These calculated values have been blurred a little, so none is exact

Crystal; Symmetry; Case; Theory; Remark; Result
4H-SiC; -; complex of a Si antisite on the C site and a C vacancy (Si_C–V_C); approximate hybrid DFT (HSE06); "Si_C–v_C(-2) can rearrange into a lower defect; Si_C–v_C can rearrange into a lower defect"; transition level above valence band (-1/-2) 3 eV
alpha-Al2O3; R-3c; Hf on Al's site next to Hf on Al's site; approximate hybrid DFT (HSE06); -; transition level above valence band (+2/+1) 5.7 eV